HfV2O7 (space group Pa-3) by ML-r2SCAN => ε∞ 3.75
AsSbO5 (space group Cc, No. 9) by ML-r2SCAN => ε∞ 3.34
MgBe2Se3 (space group Fdd2, No. 43) by ML-r2SCAN => ε∞ 5.21
Cs5Sn2Hg3Te3S3 (space group P-1) by ML-r²SCAN and r²SCAN+rVV10 => ε∞ 5.67
tetragonal spinel copper manganite by ML-HSE06, on the structure from r²SCAN+U => ε∞ 6.37
Al3SbO7 (space group P-1, No. 2) by ML-r2SCAN => ε∞ 3.30
InAsTe (space group Pnma, No. 62) by ML-r2SCAN => electronic dielectric permittivity εel (r2SCAN meta-GGA) 12.0
LiH2As3O9 (space group P21/c) by ML-r2SCAN => electronic dielectric permittivity εel (r2SCAN meta-GGA) 2.85
Nb3Sb2Te5 (space group I-43m, No. 217) by ML-HSE06 => ε∞ 19.7
Al2Si2O7 (space group Pban) by ML-r²SCAN and HSE06 => ε∞ 2.57
InAlTe5 (space group Cmc21, No. 36) by ML-r²SCAN and r²SCAN+rVV10 => ε∞ 12.2
Ra4Zr3O10 (space group I4/mmm, No. 139) by ML-r2SCAN => electronic dielectric permittivity εel (r2SCAN meta-GGA) 4.39
Mg4Ti2O9 (space group C2/c, No. 15) by ML-HSE06 => ε∞ 3.59
ferric antimonate (space group P21/c, No. 14) by ML-HSE06, on the structure from r²SCAN+U => ε∞ 4.67
Bi24V2O41 (space group P222, No. 16) by ML-r2SCAN => ε∞ 5.69
RbBa2Sr2Zn2H5S4 (space group Ccce, No. 68) by ML-r2SCAN => electronic dielectric permittivity εel (r2SCAN meta-GGA) 4.24